compound & symmetry & case & theory & remark & result \\
\hline
Ca2ZnO3 & Cmc21 & point defect Cl_{O}, at the allowed chemical potentials that minimize its formation energy & ML-r²SCAN with HSE06 band edges & further charges may be stable & formation energy with the Fermi level at midgap 0.3 eV \\
TiGe & Pnma & - & ML-r²SCAN+rVV10 & - & predicted energy band gap 0.0 eV \\
CuPd(110) in contact with LiCl(001) & - & - & ML-r²SCAN+rVV10 with HSE06 band edges & - & barrier height ΦBn 4.1 eV \\
(10-15) WRe2C2 surface & P63/mmc & - & ML-DFT-r2SCAN & - & electron work function 4.8 eV \\
Pb5O4 & C2/m & - & ML-r²SCAN, quasi-harmonic to first order & - & r²SCAN orientation-averaged coefficient of linear thermal expansion at 300 K 16 10⁻⁶/K \\
CsCuS3 & C2/c & - & ML-r²SCAN+rVV10 & without LO-TO splitting & highest-frequency Γ mode without LO–TO splitting 501 cm-1 \\
Ba4N3Ge & I4/mmm & - & ML-DFT-r2SCAN & - & modulus of rigidity (G) 23 GPa \\
Mg3SnHgTe4Se & Cm & - & ML-DFT-HSE06 & - & predicted energy band gap 1.1 eV \\
amorphous Al9Se64S27 & - & - & ML-DFT-r2SCAN & a learned potential made the glass & static dielectric constant 7.3 \\
Re3Si & Pm-3n & - & ML-DFT-r2SCAN & - & bulk modulus K 332 GPa \\
orthorhombic Si2N2O(100)/orthorhombic Bi2S3(100) heterojunction & - & - & ML-r²SCAN+rVV10 with HSE06 band edges & - & valence band offset of Si2N2O with respect to Bi2S3 -1.4 eV \\
zinc-blende AlSb(110)/tetragonal AlInP2(100) [zincblende (110)] heterojunction & - & - & ML-r²SCAN+rVV10 with HSE06 band edges & - & valence band offset of AlSb with respect to AlInP2 0.6 eV \\
LaPdBi2 & I4/mmm & - & ML-r²SCAN+rVV10 & - & modulus of rigidity (G) 27 GPa \\
AlZnInAgF9 & P-1 & - & ML-DFT-r2SCAN & - & modulus of rigidity (G) 21 GPa \\
ErRuMg3 & Pm-3m & - & ML-DFT-r2SCAN & 4f levels left out & predicted energy band gap 0.0 eV \\
HgAl2SiAs4 & I-42m & Ni on Al's site & ML-DFT-HSE06 & further charges may be stable & acceptor level (1-/0) above Ev 0.3 eV \\
amorphous Ca0.7Si0.3O1.11N0.12 on monolayer WS2 & - & - & ML-r²SCAN with hybrid band edges & a learned potential made the glass; this method failed a lab check & conduction band offset (CBO, Ca0.7Si0.3O1.11N0.12 minus WS2) 2.9 eV \\
(20-1) Lu2TiS5 surface & C2/m & - & ML-DFT-r2SCAN & - & COOH adsorption energy (r2SCAN) -0.3 eV \\
C8H2Ag5N5O9 & P-1 & Ag vacancy, in the growth that favours it most & ML-r²SCAN with HSE06 band edges & further charges may be stable & formation energy with the Fermi level at midgap 0.2 eV \\
Mg3Zn3In2Pd12 & I-4 & - & ML-DFT-r2SCAN & - & unscreened plasma frequency 4.6 eV \\
amorphous La12.8Zr10.3Ta8.6Y2.8O65.5 & - & - & ML-r²SCAN with HSE06's shift & a learned potential made the glass; this method failed a lab check & predicted optical band gap (Tauc) 5.1 eV \\
C13H16N2O2S & P-1 & point defect Va_{O}^{0}, O-rich limit & ML-DFT-r2SCAN & - & energy of formation 2.3 eV \\
amorphous Zr72Ni28 & - & - & ML-DFT-r2SCAN & a learned potential made the glass & formation energy relative to the pure elements -0.1 eV/atom \\
La3Cu11 & Immm & (013) surface & ML-DFT-r2SCAN & - & surface energy 1.1 J m-2 \\
NaMg4Pd5 & P3m1 & - & ML-r²SCAN+rVV10 & - & unscreened plasma frequency 5.5 eV \\
zinc metastannate (ZnSnO3) & R3c & - & ML-r²SCAN+rVV10 & - & predicted energy band gap 2.0 eV \\
amorphous GaGeSiSe (atomic ratio Ga:Ge:Si:Se = 7:43:15:35) & - & - & an ML model of a learned potential & - & density (d) 4.4 g/cm3 \\
RaCo3V2O8(OH)2 & C2/c & - & ML-DFT-HSE06 & - & predicted energy band gap 3.7 eV \\
ZnCa5Te6 & C2/m & point defect Va_{Te} & ML-r²SCAN+rVV10 with HSE06 band edges & further charges may be stable & donor level (0/1+) above Ev 1.4 eV \\
SrAl3SiO6(LuO3) & Pnma & - & ML-DFT-r2SCAN & - & enthalpy of formation -3.4 eV/atom \\
Ga0.75Al0.25N/In0.3125Al0.25Ga0.4375N, coherently strained to (10−10)-oriented GaN & - & - & ML-HSE06 with spin–orbit coupling & this method failed a lab check & conduction band offset of In0.3125Al0.25Ga0.4375N with respect to Al0.25Ga0.75N -0.7 eV \\
Mo(100)–1L α-In2Se3 (octahedral In down) interface & - & - & ML-r²SCAN+rVV10 with HSE06 band edges & this method failed a lab check & barrier height ΦBn 0.1 eV \\